Estimated by a model fitted to DFT

In on Hf's site next to Re on Hf's site in monoclinic HfO2 was studied in ML-HSE06, where its binding energy (positive if they attract) (In_Hf(-1) + Re_Hf(+3) → In_Hf–Re_Hf(+2)) equals 0.79 eV.
The Bi_Si-Mg_C complex in 4H-SiC was studied in surrogate HSE06, where its complex binding energy, Bi_Si(+1) + Mg_C(0) → Bi_Si–Mg_C(+1) equals 1.27 eV.